Machine-learning estimates, not calculations

According to surrogate r2SCAN+rVV10, an YGa2(10-11)/AlB2-type YSi2(11-20) stack has a work of separation per unit area of 1.6 J/m².
At the surrogate r2SCAN+rVV10 level, P213 PtAl(100) on R-3m TlErS2(0001) (remark: this method failed a lab check: work of separation) shows a work of separation per unit area of 0.5 J/m².
According to surrogate r2SCAN+rVV10, a LiZn(100)/Cr3Si(110) stack has a work of separation per unit area of 3.3 J/m².
At the surrogate r2SCAN+rVV10 level, a ThOTe(001)/BaCu2O2(001) stack shows a work of separation per unit area of 0.7 J/m².
At the surrogate r2SCAN+rVV10 level, a TaC(100)/VTc(111) stack shows a work of separation per unit area of 3.2 J/m².
At the surrogate r2SCAN+rVV10 level, a CuSe2(010)/TaN(10-10) [P-62m] stack shows a work of separation per unit area of 2.6 J/m².
At the surrogate r2SCAN+rVV10 level, a monoclinic MoO2(010)/LuPd(110) stack shows a work of separation per unit area of 2.5 J/m².
According to surrogate r2SCAN+rVV10, Ti(0001)/BaF2(111) (remark: this method failed a lab check: a work of adhesion's change between two substrates) has an interface separation energy of 1 J/m².
According to surrogate r2SCAN+rVV10, a NbGe2(10-10)/GaSe(0001) [P63/mmc] stack (remark: this method failed a lab check: work of separation) has a work of separation per unit area of 0.7 J/m².
According to surrogate r2SCAN+rVV10, a PaIr3(100)/NiAl(110) stack has a work of separation per unit area of 4.4 J/m².
At the surrogate r2SCAN+rVV10 level, P4/mbm Nb3B2(100) on P21/m TaS3(10-2) shows a work of separation per unit area of 2.6 J/m².
At the surrogate r2SCAN+rVV10 level, a FePd(101)/BaMg2Sb2(10-11) stack (remark: this method failed a lab check: work of separation) shows a work of separation per unit area of 1.5 J/m².
At the surrogate r2SCAN+rVV10 level, a TaN(10-10) [P-62m]/ScSb(100) stack shows a work of separation per unit area of 2.4 J/m².
At the surrogate r2SCAN+rVV10 level, Pt3Sn(111)/SnO(001) (remark: this method failed a lab check: a work of adhesion's change between two substrates) shows an interface separation energy of 1.5 J/m².
According to surrogate r2SCAN+rVV10, Na(110)/TaSi2(10−11) (remark: this method has passed no lab check, and failed one on pairs that react) has an interface separation energy of 1.3 J/m².
According to surrogate r2SCAN+rVV10, a Nb2GaC(0001)/RuTe2(100) stack (remark: this method failed a lab check: work of separation) has a work of separation per unit area of 2.8 J/m².
At the surrogate r2SCAN+rVV10 level, Im-3m Nb(110) on Cmcm InPO4(011) (remark: this method failed a lab check: work of separation) shows a work of separation per unit area of 2.6 J/m².
According to surrogate r2SCAN+rVV10, Ti(0001) on TaN(11−20) (ε-TaN structure) (remark: this method has passed no lab check, and failed one on pairs that react) has an interface separation energy of 4.7 J/m².
At the surrogate r2SCAN+rVV10 level, a PtTe2(0001)/Hf2S(0001) stack shows a work of separation per unit area of 2.3 J/m².
According to surrogate r2SCAN+rVV10, Fm-3m Pb(100) on P63/m Nb3Te4(10-10) has a work of separation per unit area of 1 J/m².
At the surrogate r2SCAN+rVV10 level, I4/mmm WSi2(110) on P4/mmm PdHg(101) shows a work of separation per unit area of 2.4 J/m².
According to surrogate r2SCAN+rVV10, a Mg(10-10)/SrSe(100) stack (remark: this method failed a lab check: work of separation) has a work of separation per unit area of 0.5 J/m².
According to surrogate r2SCAN+rVV10, a GeSb2Te4(0001)/HfS2(0001) stack has a work of separation per unit area of 0.3 J/m².
At the surrogate r2SCAN+rVV10 level, P4/mbm YB4(001) on Fm-3m ScN(100) (remark: this method failed a lab check: work of separation) shows a work of separation per unit area of 2.7 J/m².